Sr0.5Pb0.5SnO3/Ba0.5Sr0.5Hf0.25Ti0.75O3 on PbZr0.5Sn0.5O3(001) | an ML model of a dielectric-dependent hybrid + SOC (remark: this method failed a lab check) | valence band step from Ba₀.₅Sr₀.₅Hf₀.₂₅Ti₀.₇₅O₃ to Sr₀.₅Pb₀.₅SnO₃ 0.22 eV
PbZrₓTi₁₋ₓO₃ (x = 0.5)/KTaₓNb₁₋ₓO₃ (x = 0.5) interface, (001) orientation, at the in-plane lattice constant of AgNbO₃ | an ML model of a dielectric-dependent hybrid + SOC (remark: this method failed a lab check) | valence band step from KTa₀.₅Nb₀.₅O₃ to PbZr₀.₅Ti₀.₅O₃ 1.07 eV
β-(InₓGa₁₋ₓ)₂O₃ (x = 0.125)/β-AlInₓGa₁₋ₓO₃ (x = 0.5) interface, (010) orientation, at the in-plane lattice constant of β-Al₀.₂₅Ga₁.₇₅O₃ | an ML model of a dielectric-dependent hybrid + SOC (remark: this method failed a lab check) | valence band step from β-AlIn₀.₅Ga₀.₅O₃ to β-In₀.₂₅Ga₁.₇₅O₃ 0.01 eV
LaAlₓIn₁₋ₓO₃ (x = 0.25)/KTaO₃ interface, (001) orientation, at the in-plane lattice constant of KNbO₃ | an ML model of a dielectric-dependent hybrid + SOC (remark: this method failed a lab check) | valence band step from KTaO₃ to LaAl₀.₂₅In₀.₇₅O₃ 0.27 eV
β-Al1.5In0.25Ga0.25O3/β-In0.5Ga1.5O3 on β-In0.5Ga1.5O3(−201) | an ML model of a dielectric-dependent hybrid + SOC (remark: this method failed a lab check) | valence band step from β-In₀.₅Ga₁.₅O₃ to β-Al₁.₅In₀.₂₅Ga₀.₂₅O₃ -0.40 eV
β-(AlₓGa₁₋ₓ)₂O₃ (x = 0.125)/β-Bi₂O₃ interface, (010) orientation, at the in-plane lattice constant of β-Al₀.₂₅Ga₁.₇₅O₃ | an ML model of a dielectric-dependent hybrid + SOC (remark: this method failed a lab check) | valence band step from β-Bi₂O₃ to β-Al₀.₂₅Ga₁.₇₅O₃ -1.01 eV
SrZrₓHf₁₋ₓO₃ (x = 0.25)/AgNbO₃ interface, (001) orientation, at the in-plane lattice constant of LaScO₃ | an ML model of a dielectric-dependent hybrid + SOC (remark: this method failed a lab check) | valence band step from AgNbO₃ to SrZr₀.₂₅Hf₀.₇₅O₃ -1.30 eV
PbZrO3/CaHfO3 on PbSnO3(001) | an ML model of a dielectric-dependent hybrid + SOC (remark: this method failed a lab check) | valence band step from CaHfO₃ to PbZrO₃ 1.18 eV